Surrogate-model predictions

surrogate r2SCAN+rVV10 predicts that Ta3Al2C(100)/YB2(10-11) has a work of separation of 4.1 J/m². surrogate r2SCAN+rVV10 gives TiSb2(110)/TiO2(100) [P42/mnm] (remark: this method failed a lab check: work of separation) a work of separation of 1.7 J/m². surrogate r2SCAN+rVV10 predicts that tetragonal MoO2(101)/TiSe2(0001) has a work of separation of 0.66 J/m². surrogate r2SCAN+rVV10 gives Au(111) on RuB2(210) (ruthenium diboride structure) (remark: this method has passed no lab check, and failed one on pairs that react) a work of separation of 2.74 J/m². surrogate r2SCAN+rVV10 gives Pm-3m YZn(110) on P6/mmm VB2(10-12) a work of separation of 3.57 J/m². surrogate r2SCAN+rVV10 gives TiAl(101)/ZnPdF6(01-12) (remark: this method failed a lab check: work of separation) a work of separation of 5.93 J/m². surrogate r2SCAN+rVV10 gives P63mc MoN(10-10) on Cmc21 BaMgF4(010) (remark: this method failed a lab check: work of separation) a work of separation of 0.67 J/m². surrogate r2SCAN+rVV10 gives Os(0001)/ScB12(110) a work of separation of 4.86 J/m². surrogate r2SCAN+rVV10 predicts that Pm-3m Ni3Si(110) on F-43m SiGe(110) (remark: this method failed a lab check: work of separation) has a work of separation of 4.01 J/m². surrogate r2SCAN+rVV10 gives WSi2(101)/cubic ZnS(110) (remark: this method failed a lab check: work of separation) a work of separation of 1.23 J/m². surrogate r2SCAN+rVV10 gives Hf(0001) bonded to La2SiO5(−101) (X1 oxyorthosilicate structure) (remark: this method failed a lab check: a work of adhesion's change between two substrates) a work of separation of 1.58 J/m². surrogate r2SCAN+rVV10 predicts that TaRuSb(110)/AlSb(110) has a work of separation of 2.31 J/m².